Sn8Mo4AsO20(PO4)7 [#1] by ML-HSE06 => estimated band gap 4.15 eV
Li2GaSn4As2P [#2] by ML-HSE06 with spin-orbit coupling where it matters, over all directions => electron effective mass m* 0.185 m₀
Fm-3m Cu(111) on I4122 CdAs2(110) by ML-r2SCAN+rVV10 with HSE06 band edges (remark: this method failed a lab check) => φBn 0.16 eV
Ag [Fm-3m], dilute Zn solute by ML-r²SCAN => solution energy relative to the elemental solute -0.06 eV
ScRe2/Ge(001) Schottky junction by ML-r²SCAN => areal energy density of the interface 0.36 J/m2
Mg2(LiPO3)3·Li2O(11-1) slab [#15], from the bulk band edges by ML-r²SCAN => ionization potential (IP) 5.21 eV
amorphous As53Si11Sb36 by ML-HSE06 (remark: a learned potential made the glass) => estimated band gap (tail states excluded) 1.45 eV
ZrTeWO8 [#198], O-site vacancy by ML-DD-RSH-CAM (remark: further charges may be stable) => donor level (+/0) above Ev 3.91 eV
Fm-3m K2SiF6(111) on Fm-3m Pd(111) by ML-r2SCAN+rVV10 (remark: this method failed a lab check) => interface separation energy 0.38 J/m2
amorphous C63B32Si5 at 2.049 g/cm³ by ML-r2SCAN+rVV10 (remark: a learned potential made the glass) => Young modulus 206 GPa
Ruddlesden–Popper Li2SrNb2O7 [#63] by ML-HSE06 => high-frequency relative permittivity 4.34
Ti24Ga7GeN7O(150) slab [#63] by ML-r²SCAN => work function Φ 3.81 eV
Hf4RuP [P4/mcc], (101) surface by ML-r²SCAN => surface energy 1.95 J/m2
a-Ge3N4/InGaP2 stack by ML-r2SCAN with hybrid band edges (remark: a learned potential made the glass; this method failed a lab check) => conduction band offset (Ge3N4 relative to InGaP2) 0.44 eV
SnPtS3 [#14] by ML-r2SCAN+rVV10 => estimated band gap 0.62 eV
a-S-Li-Se-Sb (29 at.% Li, 23 at.% Se and 13 at.% Sb, balance S) by ML-r²SCAN (remark: a learned potential made the glass) => static dielectric constant ε0 13.6